Properties predicted by machine learning for known or invented materials (not simulated directly)

* Rb5SnP3 [Pnma], P and Rb on each other's sites, charge: 0: ML-DFT (r2SCAN) formation energy of a close antisite pair 2.66 eV
* V<sub>4</sub>Li<sub>3</sub>NaO<sub>12</sub> [No. 5], V–Li exchange defect, charge: 0: ML-DFT (r2SCAN) formation energy of a close antisite pair 2.64 eV
* Zr<sub>3</sub>GeC<sub>2</sub> [No. 194], Ge–Zr exchange defect, charge: 0: ML-DFT (r2SCAN) formation energy of a close antisite pair 5.55 eV
* MgPd<sub>3</sub> [No. 221], Pd–Mg exchange defect, charge: 0: ML-DFT (r2SCAN) formation energy of a close antisite pair 0.88 eV
* TiS [No. 194], Ti–S exchange defect, charge: 0: ML-DFT (r2SCAN) formation energy of a close antisite pair 8.02 eV
* Hg<sub>4</sub>Cd<sub>3</sub>Zn<sub>2</sub>Mg<sub>3</sub>Se<sub>12</sub> [No. 139], Hg–Mg exchange defect, charge: 0: ML-r²SCAN+rVV10 formation energy of a close antisite pair -0.11 eV
* Ca<sub>6</sub>NiTe<sub>12</sub>Ir [No. 2], Ca–Ir exchange defect, charge: 0: ML-DFT (r2SCAN) formation energy of a close antisite pair 1.63 eV
* Sc<sub>2</sub>RbF<sub>7</sub> [No. 65], Rb–Sc exchange defect, charge: 0: ML-DFT (r2SCAN) formation energy of a close antisite pair 3.67 eV
* Cu2ZnGeS4 [Pmn21], Cu and Zn on each other's sites, charge: 0: ML-DFT (r2SCAN) formation energy of a close antisite pair 0.20 eV
* ScPdZn [Cmcm], Pd and Zn on each other's sites, charge: 0: ML-DFT (r2SCAN) formation energy of a close antisite pair 0.72 eV
* ZnLa<sub>3</sub>O [No. 74], Zn–La exchange defect, charge: 0: ML-DFT (r2SCAN) formation energy of a close antisite pair 2.92 eV
* BiHo<sub>3</sub>Na<sub>4</sub>Te<sub>8</sub> [No. 166], Bi–Ho exchange defect, charge: 0: ML-r²SCAN+rVV10 formation energy of a close antisite pair 0.00 eV
* BiPd<sub>9</sub>Mn<sub>2</sub> [No. 123], Mn–Bi exchange defect, charge: 0: ML-DFT (r2SCAN) formation energy of a close antisite pair 0.26 eV
* Au<sub>4</sub>Sn<sub>2</sub>Zn<sub>4</sub>Zr<sub>5</sub>Y<sub>2</sub> [No. 129], Zr–Au exchange defect, charge: 0: ML-DFT (r2SCAN) formation energy of a close antisite pair 1.90 eV
* Fe<sub>3</sub>MnTa<sub>2</sub> [No. 194], Fe–Mn exchange defect, charge: 0: ML-DFT (r2SCAN) formation energy of a close antisite pair -0.07 eV
* SnMgSi<sub>2</sub>O<sub>6</sub> [No. 15], Mg–Si exchange defect, charge: 0: ML-DFT (r2SCAN) formation energy of a close antisite pair 2.06 eV
* CoSc<sub>2</sub>Si<sub>2</sub> [No. 12], Co–Si exchange defect, charge: 0: ML-DFT (r2SCAN) formation energy of a close antisite pair 2.02 eV
* CuSi2GaTe4 [I-42m], Cu and Si on each other's sites, charge: 0: ML-r²SCAN+rVV10 formation energy of a close antisite pair 0.44 eV
* Cr<sub>3</sub>Mo<sub>2</sub>V [No. 65], Cr–Mo exchange defect, charge: 0: ML-DFT (r2SCAN) formation energy of a close antisite pair -0.08 eV
* Hf<sub>3</sub>InN<sub>5</sub> [No. 2], N–In exchange defect, charge: 0: ML-DFT (r2SCAN) formation energy of a close antisite pair 7.32 eV
* Sn<sub>4</sub>Y<sub>3</sub> [No. 63], Sn–Y exchange defect, charge: 0: ML-DFT (r2SCAN) formation energy of a close antisite pair 2.51 eV
* SrCr2O4 [Ima2], Cr and Sr on each other's sites, charge: 0: ML-r²SCAN+U formation energy of a close antisite pair 4.95 eV
* Hf<sub>7</sub>Ba<sub>2</sub>O<sub>16</sub> [No. 148], Ba–Hf exchange defect, charge: 0: ML-DFT (r2SCAN) formation energy of a close antisite pair 3.85 eV
* YbNpP<sub>2</sub>O<sub>8</sub> [No. 5], Np–P exchange defect, charge: 0: ML-DFT (r2SCAN) formation energy of a close antisite pair 4.23 eV
* Ga<sub>4</sub>NaCs<sub>3</sub>Te<sub>6</sub> [No. 12], Ga–Cs exchange defect, charge: 0: ML-r²SCAN+rVV10 formation energy of a close antisite pair 2.28 eV
* TaPO5 [P21/c], Ta and P on each other's sites, charge: 0: ML-DFT (r2SCAN) formation energy of a close antisite pair 2.71 eV
* Zn<sub>12</sub>Co<sub>31</sub> [No. 150], Co–Zn exchange defect, charge: 0: ML-DFT (r2SCAN) formation energy of a close antisite pair -0.19 eV
* AlCdAsS [No. 12], Cd–Al exchange defect, charge: 0: ML-DFT (r2SCAN) formation energy of a close antisite pair 1.25 eV
* Rb<sub>4</sub>Ge<sub>3</sub>B<sub>6</sub>O<sub>17</sub> [No. 9], B–O exchange defect, charge: 0: ML-DFT (r2SCAN) formation energy of a close antisite pair 7.21 eV
* BaNi2Sc9 [P2], Sc and Ni on each other's sites, charge: 0: ML-DFT (r2SCAN) formation energy of a close antisite pair 1.67 eV
* GaGdO<sub>3</sub> [No. 15], Ga–Gd exchange defect, charge: 0: ML-DFT (r2SCAN) formation energy of a close antisite pair 2.61 eV
* β-NiO<sub>2</sub>H<sub>2</sub>, H–O exchange defect, charge: 0: ML-r²SCAN+rVV10 formation energy of a close antisite pair 5.51 eV